Rough figures, taken from calculations and perturbed at random.

With the approximate hybrid DFT (HSE06) functional, the binding energy (positive if they attract) (between neutral defects) for an oxygen-on-nitrogen substitution adjacent to interstitial hydrogen in beta-silicon nitride (remark: the host may rearrange around O_N–H_i(0); the host may rearrange around O_N(0)) works out to about 4.0 eV.
We consider a gold substitutional adjacent to interstitial hydrogen in silicon-I, for which the approximate hybrid DFT (HSE06) binding energy (positive if they attract) (between neutral defects) is 1.66 eV.
In approximate hybrid DFT (HSE06), the binding energy (positive if they attract) (between neutral defects) associated with a nitrogen-on-oxygen substitution adjacent to the oxygen vacancy in beta-gallia (C2/m, #12) is 0.4 eV.
Note on a scandium-on-gallium substitution adjacent to a tin-on-gallium substitution in wurtzite gallium(III) nitride (P6<sub>3</sub>mc, #186): binding energy (positive if they attract) (between neutral defects) with approximate hybrid DFT (HSE06) is about 0.30 eV.
The table lists the approximate hybrid DFT (HSE06) binding energy (positive if they attract) (between neutral defects) for a phosphorus-on-silicon substitution adjacent to interstitial fluorine in 4H-silicon carbide (P6<sub>3</sub>mc, #186) as 4.23 eV.
As for a carbon-on-silicon substitution adjacent to a magnesium-on-silicon substitution in beta-silicon nitride, the binding energy (positive if they attract) (between neutral defects) with approximate hybrid DFT (HSE06) comes out at 2.88 eV.
We consider an aluminum-on-gallium substitution adjacent to a zinc-on-gallium substitution in wurtzite gallium(III) nitride, for which the approximate hybrid DFT (HSE06) binding energy (positive if they attract) (between neutral defects) is 0.0 eV.
According to approximate hybrid DFT (HSE06), the binding energy (positive if they attract) (between neutral defects) for Mg on Si's site next to interstitial O in beta-Si3N4 (P63/m) (remark: Mg_Si–O_i(0) can rearrange into a lower defect; Mg_Si–O_i can rearrange into a lower defect) equals about 1.30 eV.
